Machine-learning estimates, not calculations

I4/mmm Bi2O2Se(103) on I4/mmm Bi2O2Te(103) was studied in surrogate r2SCAN+rVV10, where its work of separation W$_{sep}$ equals 1.2 J m⁻².
Chevrel-phase Mo$_{3}$Te$_{4}$ (10$\bar{1}$1) covered by cubic DyH$_{2}$ (110) was studied in surrogate r2SCAN+rVV10, where its work of separation W$_{sep}$ equals 1.34 J m⁻².
Within surrogate r2SCAN+rVV10, a Pb (001)/TeO$_{2}$ (101) stack (remark: this method failed a lab check: a work of adhesion's change between two substrates) is found to have a work of separation W$_{sep}$ of 0.37 J m⁻².
Within surrogate r2SCAN+rVV10, perovskite GdScO$_{3}$ (001) covered by TiSi$_{2}$ (111) [Fddd] (remark: this method failed a lab check: work of separation) is found to have a work of separation W$_{sep}$ of 1.44 J m⁻².
tetragonal Hf$_{5}$Te$_{4}$ (110) covered by fluorite-type PrH$_{2}$ (111) was studied in surrogate r2SCAN+rVV10, where its work of separation W$_{sep}$ equals 1.1 J m⁻².
tetragonal LaCuOS (001) covered by orthorhombic YGe (001) was studied in surrogate r2SCAN+rVV10 (remark: this method failed a lab check: work of separation), where its work of separation W$_{sep}$ equals 2.22 J m⁻².
hexagonal Be (10$\bar{1}$0) covered by cubic Nb$_{3}$Sn (111) was studied in surrogate r2SCAN+rVV10, where its work of separation W$_{sep}$ equals 3.78 J m⁻².
Within surrogate r2SCAN+rVV10, stannite Ag$_{2}$ZnSnS$_{4}$ (001) covered by tetragonal Zr$_{3}$Si (100) (remark: this method failed a lab check: work of separation) is found to have a work of separation W$_{sep}$ of 2.88 J m⁻².
cubic RuAl (110) covered by TiSi$_{2}$ (021) [Cmcm] was studied in surrogate r2SCAN+rVV10, where its work of separation W$_{sep}$ equals 4.01 J m⁻².
P-31m Ta2N(0001) on Pm-3m LaZn(111) was studied in surrogate r2SCAN+rVV10, where its work of separation W$_{sep}$ equals 3.15 J m⁻².
Within surrogate r2SCAN+rVV10, rhombohedral Ba$_{3}$As$_{2}$O$_{8}$ (01$\bar{1}$2) covered by fluorite-type PrH$_{2}$ (110) (remark: this method failed a lab check: work of separation) is found to have a work of separation W$_{sep}$ of 1.18 J m⁻².
cubic YSe (100) covered by tetragonal YB$_{4}$ (110) was studied in surrogate r2SCAN+rVV10, where its work of separation W$_{sep}$ equals 2.1 J m⁻².
Within surrogate r2SCAN+rVV10, rhombohedral LaAlO$_{3}$ (11$\bar{2}$0) covered by monoclinic Pt$_{3}$Si (10$\bar{1}$) (remark: this method failed a lab check: work of separation) is found to have a work of separation W$_{sep}$ of 1.95 J m⁻².
Within surrogate r2SCAN+rVV10, Pnma FeB(210) on P4/mmm SrNb4O6(001) is found to have a work of separation W$_{sep}$ of 1.46 J m⁻².
rhombohedral RbHoSe$_{2}$ (10$\bar{1}$4) covered by rhombohedral RbErS$_{2}$ (10$\bar{1}$4) was studied in surrogate r2SCAN+rVV10, where its work of separation W$_{sep}$ equals 0.96 J m⁻².
Within surrogate r2SCAN+rVV10, a Ce (111)/Mo$_{2}$N (101) stack (remark: this method has passed no lab check, and failed one on pairs that react) is found to have a work of separation W$_{sep}$ of 3.71 J m⁻².
Within surrogate r2SCAN+rVV10, Fm-3m ThN(100) on Fm-3m ZrC(100) is found to have a work of separation W$_{sep}$ of 1.87 J m⁻².
Pnma MoGe2(101) on P-62m Pt2Ge(10-10) was studied in surrogate r2SCAN+rVV10, where its work of separation W$_{sep}$ equals 3.14 J m⁻².
Within surrogate r2SCAN+rVV10, cubic Rb$_{2}$Se (110) covered by orthorhombic SrSnO$_{3}$ (001) is found to have a work of separation W$_{sep}$ of 0.87 J m⁻².
Within surrogate r2SCAN+rVV10, delafossite PtCoO$_{2}$ (0001) covered by hexagonal MnAs (10$\bar{1}$0) is found to have a work of separation W$_{sep}$ of 3.85 J m⁻².
P63/m Nb3S4(11-20) on Pnnm CaBr2(100) was studied in surrogate r2SCAN+rVV10 (remark: this method failed a lab check: work of separation), where its work of separation W$_{sep}$ equals 0.57 J m⁻².
cubic GaAs (111)A covered by orthorhombic RuB$_{2}$ (100) was studied in surrogate r2SCAN+rVV10 (remark: this method failed a lab check: work of separation), where its work of separation W$_{sep}$ equals 1.59 J m⁻².
Within surrogate r2SCAN+rVV10, trigonal Ti$_{6}$O (0001) covered by hexagonal MgB$_{2}$ (0001) is found to have a work of separation W$_{sep}$ of 8.84 J m⁻².
Zn(0001) on MoN(10−10) (δ-MoN structure) was studied in surrogate r2SCAN+rVV10 (remark: this method has passed no lab check, and failed one on pairs that react), where its work of separation W$_{sep}$ equals 1.35 J m⁻².
M'-GdTaO$_{4}$ (001) covered by C15 YRh$_{2}$ (100) was studied in surrogate r2SCAN+rVV10 (remark: this method failed a lab check: work of separation), where its work of separation W$_{sep}$ equals 2.01 J m⁻².
Pmna PdP2O6(010) on Fm-3m SrCl2(110) was studied in surrogate r2SCAN+rVV10, where its work of separation W$_{sep}$ equals 0.26 J m⁻².
Within surrogate r2SCAN+rVV10, monoclinic YNbO$_{4}$ (010) covered by hexagonal Sr (0001) (remark: this method failed a lab check: work of separation) is found to have a work of separation W$_{sep}$ of 0.85 J m⁻².
hexagonal NbB$_{2}$ (0001) covered by orthorhombic Y$_{3}$Ge$_{5}$ (010) was studied in surrogate r2SCAN+rVV10, where its work of separation W$_{sep}$ equals 3.38 J m⁻².
Within surrogate r2SCAN+rVV10, AgMg(110) on Al-ended AlB2(0001) (aluminium diboride structure) (remark: this method has passed no lab check, and failed one on pairs that react) is found to have a work of separation W$_{sep}$ of 1.94 J m⁻².
tetragonal BaHI (001) covered by cubic MgAu (100) was studied in surrogate r2SCAN+rVV10 (remark: this method failed a lab check: work of separation), where its work of separation W$_{sep}$ equals 0.42 J m⁻².
Au(001) on Zr-ended SrZrO3(010) (orthorhombic perovskite structure) was studied in surrogate r2SCAN+rVV10 (remark: this method failed a lab check: a work of adhesion's change between two substrates), where its work of separation W$_{sep}$ equals 1 J m⁻².
Within surrogate r2SCAN+rVV10, Im-3m Ta(110) on Fm-3m LiCl(100) (remark: this method failed a lab check: work of separation) is found to have a work of separation W$_{sep}$ of 0.4 J m⁻².